Machine-learning estimates, not calculations

ZrSi(010) on a Ta3N5(110) substrate | ML-predicted r2SCAN+rVV10 (remark: this method failed a lab check: work of separation) | work of separation: 1.74 J/m²
Os(0001) on MgO(110) (rock salt structure) | ML-predicted r2SCAN+rVV10 (remark: this method failed a lab check: a work of adhesion's change between two substrates) | work of separation: 2.36 J/m²
Pm-3m TmMg(100) on Fm-3m ZrN(100) | ML-predicted r2SCAN+rVV10 | work of separation: 2.19 J/m²
Ag(110) on a Gd2Sn2O7(110) substrate | ML-predicted r2SCAN+rVV10 (remark: this method failed a lab check: work of separation) | work of separation: 0.74 J/m²
TiGe2(111) on a Ni2Si(001) substrate | ML-predicted r2SCAN+rVV10 | work of separation: 2.89 J/m²
TaMoN(001) on a RhSi(100) substrate | ML-predicted r2SCAN+rVV10 | work of separation: 1.82 J/m²
P6/mmm MgB2(10-11) on I4/mmm MoSi2(101) | ML-predicted r2SCAN+rVV10 | work of separation: 3.97 J/m²
Cmcm VB(010) on I-42d CuGaS2(103) | ML-predicted r2SCAN+rVV10 (remark: this method failed a lab check: work of separation) | work of separation: 2.64 J/m²